Surrogate-model predictions

cubic V₃Sn(110) on cubic V₃Sb(110) by ML-predicted r²SCAN+rVV10 => work of separation 6.9 J/m²
Fm-3m Ag(111) on R-3c Ga2O3(0001) by ML-predicted r²SCAN+rVV10 (remark: this method failed a lab check: work of separation) => work of separation 1.2 J/m²
full-Heusler Co₂MnGe(111) on orthorhombic InS(010) by ML-predicted r²SCAN+rVV10 (remark: this method failed a lab check: work of separation) => work of separation 2.5 J/m²
La(111) on KCl(110) (rock salt structure) by ML-predicted r²SCAN+rVV10 (remark: this method failed a lab check: a work of adhesion's change between two substrates) => work of separation 0.7 J/m²
cubic YIr₂(100) on TaN(10-11) (P-62m) by ML-predicted r²SCAN+rVV10 => work of separation 3.5 J/m²
orthorhombic Ca₂Si(100) on cubic CaSe(100) by ML-predicted r²SCAN+rVV10 => work of separation 0.7 J/m²
orthorhombic Ag₃PS₄(010) on orthorhombic La₃TaO₇(110) by ML-predicted r²SCAN+rVV10 => work of separation 0.8 J/m²
hexagonal TiB₂(0001) on orthorhombic perovskite GdGaO₃(100) by ML-predicted r²SCAN+rVV10 (remark: this method failed a lab check: work of separation) => work of separation 3.5 J/m²
Cu3Au-type HfIr₃(111) on cubic TmAu(111) by ML-predicted r²SCAN+rVV10 => work of separation 3.5 J/m²
tetragonal AlGaAs₂(100) [zincblende (110)] on cubic InSb(110) by ML-predicted r²SCAN+rVV10 => work of separation 0.7 J/m²
MAX-phase Ti₂GaN(0001) on layered hexagonal MgMoN₂(0001) by ML-predicted r²SCAN+rVV10 (remark: this method failed a lab check: work of separation) => work of separation 2.5 J/m²
orthorhombic GeSe(001) on orthorhombic Cs₂S₃(010) by ML-predicted r²SCAN+rVV10 => work of separation 0.3 J/m²
monoclinic Ga₂Se₃(010) on tetragonal Si₃Ge(112) [diamond structure (110)] by ML-predicted r²SCAN+rVV10 => work of separation 1.7 J/m²
full-Heusler Co₂FeAl(110) on rhombohedral Bi(0001) by ML-predicted r²SCAN+rVV10 => work of separation 1.4 J/m²
R-3 CaSnO3(01-12) on P63mc InN(11-20) by ML-predicted r²SCAN+rVV10 => work of separation 2.3 J/m²
monoclinic PbTi₃O₇(001) on orthorhombic MoO₃(100) by ML-predicted r²SCAN+rVV10 => work of separation 0.2 J/m²